| Crystal | Symmetry | Functional | Remark | Result |
|---|---|---|---|---|
| KBr (100)/trigonal SiO₂ (011̄1) interface, lattice match 3 | - | ML-r²SCAN+rVV10 | this method failed a lab check | work of separation (WoS) 0.65 J/m2 |
| Ca₃PdPt | No. 14 | ML-DFT-r2SCAN | - | enthalpy of formation -0.72 eV/atom |